Estimates, from a fitted model

# ML-estimated band gap [eV]; ML-estimated linear thermal expansion coefficient [10⁻⁶/K]; ML-estimated high-frequency dielectric constant; ML-estimated Debye temperature [kelvin]
BeSbAg | 0.62 16.7 18.2 251
AgBiS1.66Se0.34 (Fm-3m) | 0.79 18.2 14.0 184
MnTe22 | 0.43 25.8 24.1 152
Cs2CoCl2.92Br1.08 | 3.61 30.0 2.74 143
Cs9LaPt3Br24 | 1.91 41.3 3.47 110
Cs2Ga2O5 | 4.14 17.4 2.99 256
AlBa2H16La3 | 2.98 15.4 5.2 360
Co3H2Na2O10V2 | 2.12 12.6 3.72 441